Surrogate-model predictions

| Crystal | Symmetry | System | Functional | Result |
|---|---|---|---|---|
| AlAs | - | H-Cr pair (H_i–Cr_i) | ML-HSE06 | E_bind (energy cost of separating the pair) for Cr_i^{+} + H_i^{+} -> (Cr_i–H_i)^{2+} -0.02 eV |
| GaN | - | Fe-C pair (Fe_i–C_i) | ML-estimated HSE06 | E_bind (energy cost of separating the pair) for C_i^{+} + Fe_i^{+} -> (C_i–Fe_i)^{2+} 0.7 eV |
| HfO2 | Pca21 | Ba on Hf's site next to Sn on Hf's site | ML-estimated HSE06 | E_bind (energy cost of separating the pair) for Ba_Hf^{2-} + Sn_Hf^{0} -> (Ba_Hf–Sn_Hf)^{2-} 0.31 eV |
| MgO | - | Y-C pair (Y_Mg–C_Mg) | ML-estimated HSE06 | E_bind (energy cost of separating the pair) for EF at the VBM -0.17 eV |
| cubic C | Fd-3m, #227 | K-S pair (K_i–S_C) | ML-HSE06 | E_bind (energy cost of separating the pair) for EF at the CBM 2.9 eV |
| monoclinic ZrO2 | P21/c, #14 | Ni-Mg pair (Ni_i–Mg_Zr) | estimated HSE06 | E_bind (energy cost of separating the pair) for Mg_Zr^{0} + Ni_i^{2+} -> (Mg_Zr–Ni_i)^{2+} 0.98 eV |
| beta-Ga2O3 | - | Zn-Mo pair (Zn_Ga–Mo_Ga) | ML-HSE06 | E_bind (energy cost of separating the pair) for EF at midgap 0.9 eV |
| α-Al2O3 | R-3c, #167 | Sn-Mg pair (Sn_Al–Mg_Al) | surrogate HSE06 | E_bind (energy cost of separating the pair) for neutral defects 5.82 eV |
| Ge | - | Li-Ge pair (Li_i–Ge_i) | ML-HSE06 | E_bind (energy cost of separating the pair) for neutral defects 0.56 eV |
| cubic Y2O3 | Ia-3, #206 | O-K pair (O_i–K_i) | ML-HSE06 | E_bind (energy cost of separating the pair) for K_i^{+} + O_i^{2-} -> (K_i–O_i)^{-} 0.8 eV |
| CuAu-I ordered In0.5Ga0.5As | P-4m2, #115 | Li-Al pair (Li_Ga–Al_In), an ordered alloy | ML-predicted HSE06 | E_bind (energy cost of separating the pair) for Al_In^{0} + Li_Ga^{2-} -> (Al_In–Li_Ga)^{2-} -0.04 eV |
| 4H-SiC | P63mc | As on C's site next to interstitial H | surrogate HSE06 | E_bind (energy cost of separating the pair) for neutral defects 2.71 eV |